Estimates from a network trained on simulations for known or invented materials (not simulated directly).

[ML-r2SCAN+rVV10 with HSE06 band edges] tetragonal TiAl (110)/cubic BaS (100) Schottky contact (remark: this method failed a lab check): Schottky barrier Φn = 0.33 eV
[ML-r2SCAN+rVV10 with HSE06 band edges] LuCsSe₂ (space group R3̄m, rhombohedral), Lu_{Cs}, at the chemical potential limit most favorable to the defect (remark: further charges may be stable): energy of defect formation with the Fermi level at the gap centre = 1.12 eV
[ML-r2SCAN] amorphous Si96La4 oxide (remark: a learned potential made the glass): static relative permittivity εr = 4.29
[ML-r2SCAN] Ba₃Ag/a-ZrO₂ interface (remark: a learned potential made the glass): rigid work of separation = 2.77 J m-2
[ML-r2SCAN+rVV10] Y₄Te₃S (space group R3̄m, rhombohedral), (101̄4)-oriented surface: electron work function = 2.95 eV
[ML-r2SCAN with HSE06 band edges] MoB/4H-SiC (0001̄) Schottky contact (remark: this method failed a lab check): Schottky barrier Φn = 1.24 eV
[ML-r2SCAN with HSE06's shift] amorphous Si₀.₈₁Mg₀.₁₉O₀.₉₈₂N₀.₅₅₂ (remark: a learned potential made the glass; this method failed a lab check): predicted Tauc band gap = 5.38 eV
[ML-r2SCAN+rVV10] amorphous Zr52Nb48 oxide (remark: a learned potential made the glass): density (d) = 5.03 g/cm^3
[ML-r2SCAN] SnPdEuGe₂ (space group Cm, monoclinic): bulk modulus B = 73 GPa
[an ML model of the study of a defect (r2SCAN, against HSE06's band edges)] AlInCu₂SeS₃ (space group P1, triclinic), C_{S} (remark: further charges may be stable): formation energy of the defect with the Fermi level at mid-gap, under growth conditions that favour it = 3.34 eV
[ML-HSE06 with spin–orbit coupling] junction between Al₀.₃₁₂₅Ga₀.₆₈₇₅As and In₀.₄₃₇₅Al₀.₁₈₇₅Ga₀.₃₇₅As, coherently strained to (001)-oriented GaAs (remark: this method failed a lab check): conduction band step from Al₀.₃₁₂₅Ga₀.₆₈₇₅As to In₀.₄₃₇₅Al₀.₁₈₇₅Ga₀.₃₇₅As = -0.41 eV
[ML-r2SCAN+rVV10] amorphous Ge₃₈Si₄₄Te₁₈ (at.%) (remark: a learned potential made the glass): ΔEf = 0.15 eV per atom
[ML-HSE06 with spin–orbit coupling] junction between In₀.₁₈₇₅Ga₀.₈₁₂₅Sb and GaAs, coherently strained to (001)-oriented InP (remark: this method failed a lab check): valence band step from GaAs to In₀.₁₈₇₅Ga₀.₈₁₂₅Sb = 0.75 eV
[ML-r2SCAN+U] CoNb₂P₆O₂₁ (space group P2₁/c, monoclinic) (remark: without LO-TO splitting): maximum zone-center phonon frequency (no LO-TO splitting) = 1330 cm⁻¹
[ML-r2SCAN] Fe₂₁GaAl₃Si₇ (space group P4/mmm, tetragonal): predicted Eg = 0.00 eV
[ML-r2SCAN with HSE06 band edges] Ag2HfO3 (space group R-3c), Hf on Ag's site, in the growth that favours it most (remark: further charges may be stable): energy of defect formation with the Fermi level at the gap centre = 4.04 eV
[ML-HSE06] ZnSiP2 (space group I-42d), Li on Zn's site (remark: further charges may be stable): acceptor level (0/-) above Ev = 0.03 eV
[ML-r2SCAN] AuPdAgO₄ (space group Imma, orthorhombic): mh = 2.41 m0
[ML-r2SCAN] Au₁₁Co₄Al (space group P6̄m2, hexagonal): bulk modulus B = 151 GPa
[ML-r2SCAN] Ag₃La₂CsSe₈ (space group R3m, rhombohedral), at T = 300 K: lattice contribution to thermal conductivity in the isotopically pure limit = 0.43 W/m-K
[ML-r2SCAN] amorphous Si82Ta18 oxynitride with 37% N (remark: a learned potential made the glass): formation energy E_f = -2.11 eV per atom
[ML-r2SCAN+rVV10] SC16 aluminium arsenide, (210)-oriented surface: ionization potential (IP) = 5.31 eV
[an ML model of a dielectric-dependent hybrid with spin–orbit coupling] junction between β-Al₀.₇₅In₀.₅Ga₀.₇₅O₃ and β-Al₀.₂₅In₀.₂₅Ga₁.₅O₃, coherently strained to (010)-oriented β-In₀.₂₅Ga₁.₇₅O₃ (remark: this method failed a lab check): valence band step from β-Al₀.₂₅In₀.₂₅Ga₁.₅O₃ to β-Al₀.₇₅In₀.₅Ga₀.₇₅O₃ = 0.00 eV
[ML-r2SCAN] AuNb₂Ge (space group P2₁/m, monoclinic): free-carrier plasma frequency = 3.65 eV
[ML-r2SCAN] Pt₆LaCu (space group P4/mmm, tetragonal): predicted Eg = 0.00 eV
[ML-LDA] Re₂MoW (space group Fm3̄m, cubic): modulus of rigidity (G) = 143 GPa
[ML-r2SCAN with HSE06's shift] amorphous (SiO₂)₀.₃₆₁(WO₃)₀.₃₀₉(TiO₂)₀.₂₉₉(B₂O₃)₀.₀₃₁ (remark: a learned potential made the glass; this method failed a lab check): predicted Tauc band gap = 4.29 eV
[ML-r2SCAN] Mn5Al2Ge (space group I4/mmm), (114) surface: H adsorption energy (r2SCAN) = -0.78 eV
[ML-r2SCAN with HSE06's shift] amorphous Ge₃₇As₁₄Se₄₉ (at.%) (remark: a learned potential made the glass; this method failed a lab check): predicted Tauc band gap = 1.09 eV
[ML-r2SCAN+rVV10 with HSE06 band edges] rhombohedral NaLuS₂ (0001)/orthorhombic Ag₂BaSnSe₄ (001) heterojunction: valence band step from Ag₂BaSnSe₄ to NaLuS₂ = -0.13 eV
[ML-r2SCAN] Sn₃Pd₅ (space group Cmmm, orthorhombic), (151)-oriented surface: r²SCAN adsorption energy of H₂O = -0.35 eV
[ML-r2SCAN] Cs₂P₂S₆ (space group P2₁/c, monoclinic), (102)-oriented surface: ionization potential (IP) = 5.32 eV